Calculated results with some random noise added

zinc-blende BN, B-vacancy-assisted migration of B-site Ga, triply negative | approximate r2SCAN | ΔEm for 3D migration 3.31 eV
tetragonal SnO, diffusion of interstitial Pd, net charge 0 | approximate r2SCAN | ΔEm for migration in the (0 0 1) plane 0.72 eV
α-quartz GeO2, diffusion of interstitial H, singly positive | approximate r2SCAN | ΔEm for 3D migration 0.3 eV
θ-Al2O3, diffusion of interstitial P, net charge +5 | approximate HSE06 (remark: r2SCAN's barrier changed by +0.41 eV from the smaller supercell to the larger, so it may not be converged in the cell's size; In r2SCAN a form with the displaced host atom further from the guest, or the host further rearranged, lies up to 0.6 eV below the lowest compact form) | migration energy barrier along the [0 1 0] direction 3.01 eV
3C-SiC, C-vacancy-assisted migration of C-site N, doubly positive, unpaired electrons: 1 | approximate HSE06 | ΔEm for 3D migration 4.42 eV
β-Si3N4, diffusion of interstitial Fe, singly positive, unpaired electrons: 3 | approximate r2SCAN | migration energy barrier along the [0 0 1] direction 0.71 eV
YOF (R-3m), Sc migration by the vacancy mechanism, rhombohedral, on Y's site, paired with a vacancy of Y, charge -3 | approximate r2SCAN | ΔEm for migration in the (0 0 1) plane 3.6 eV
HfO2 (P21/c), Mo migration by the interstitial mechanism, monoclinic, charge +2, unpaired electrons: 2 | approximate HSE06 | migration energy barrier along the [1 0 1] direction 2.44 eV
Y3Al5O12 (Ia-3d), P migration by the interstitial mechanism, garnet, charge +5 | approximate r2SCAN | ΔEm for 3D migration 3.08 eV
BAs (F-43m), La migration by the vacancy mechanism, zinc-blende, on B's site, paired with a vacancy of B, charge -3 | approximate r2SCAN | ΔEm for 3D migration 2.93 eV